Values estimated by a neural network for known or invented materials (not first-principles results)

formula	theory	remark	valence band discontinuity ΔEv (positive if higher in the first layer) [eV]
YxBi1−xScO3 (x = 0.5)/BaxPb1−xTiO3 (x = 0.5) heterojunction grown on BaTiO3(001)	an ML model of a dielectric-dependent hybrid with spin–orbit coupling	this method failed a lab check	0.10
NaTaO3/BaTiO3 on K0.5Na0.5Ta0.5Nb0.5O3(001)	an ML model of a dielectric-dependent hybrid with spin–orbit coupling	this method failed a lab check	-0.50
BiScO3/SrZrxTi1−xO3 (x = 0.25) heterojunction grown on Ba0.5Sr0.5Zr0.25Hf0.75O3(001)	an ML model of a dielectric-dependent hybrid with spin–orbit coupling	this method failed a lab check	0.40
KNb0.75Sb0.25O3/PbSnO3 on KTaO3(001)	an ML model of a dielectric-dependent hybrid with spin–orbit coupling	this method failed a lab check	-0.66
BaSnO3/BaHfxGe1−xO3 (x = 0.25) heterojunction grown on KTaO3(001)	an ML model of a dielectric-dependent hybrid with spin–orbit coupling	this method failed a lab check	-0.58
BiAlxLu1−xO3 (x = 0.75)/BaxSr1−xTiO3 (x = 0.5) heterojunction grown on BiAl0.75Lu0.25O3(001)	an ML model of a dielectric-dependent hybrid with spin–orbit coupling	this method failed a lab check	0.61
K0.5Na0.5Ta0.75Nb0.25O3/BaSnxTi1−xO3 (x = 0.25) heterojunction grown on SrTiO3(001)	an ML model of a dielectric-dependent hybrid with spin–orbit coupling	this method failed a lab check	-0.21
LaAlO3/PbHfxGe1−xO3 (x = 0.25) heterojunction grown on Ba0.5Pb0.5Zr0.5Ge0.5O3(001)	an ML model of a dielectric-dependent hybrid with spin–orbit coupling	this method failed a lab check	-0.65
β-(InxGa1−x)2O3 (x = 0.125)/β-AlxIn1−xGaO3 (x = 0.5) heterojunction grown on β-Al1.25In0.25Ga0.5O3(−201)	an ML model of a dielectric-dependent hybrid with spin–orbit coupling	this method failed a lab check	-0.28
Ba0.5Sr0.5Hf0.25Sn0.75O3/LaScO3 heterojunction grown on Ba0.5Sr0.5HfO3(001)	an ML model of a dielectric-dependent hybrid with spin–orbit coupling	this method failed a lab check	-0.54
CaSnO3/CaxPb1−xZrO3 (x = 0.5) heterojunction grown on SrTiO3(001)	an ML model of a dielectric-dependent hybrid with spin–orbit coupling	this method failed a lab check	-1.95
AgNbO3/AgTaO3 heterojunction grown on SrTiO3(001)	an ML model of a dielectric-dependent hybrid with spin–orbit coupling	this method failed a lab check	0.30
LaGaO3/CaSnO3 heterojunction grown on SrTiO3(001)	an ML model of a dielectric-dependent hybrid with spin–orbit coupling	this method failed a lab check	0.70
CaHfO3/BaTixGe1−xO3 (x = 0.5) heterojunction grown on Sr0.5Pb0.5TiO3(001)	an ML model of a dielectric-dependent hybrid with spin–orbit coupling	this method failed a lab check	-0.45
KNbxSb1−xO3 (x = 0.75)/CaZrO3 heterojunction grown on SrTiO3(001)	an ML model of a dielectric-dependent hybrid with spin–orbit coupling	this method failed a lab check	0.02
β-AlInxGa1−xO3 (x = 0.25)/β-Al1.5In0.25Ga0.25O3 heterojunction grown on β-Ga2O3(010)	an ML model of a dielectric-dependent hybrid with spin–orbit coupling	this method failed a lab check	0.11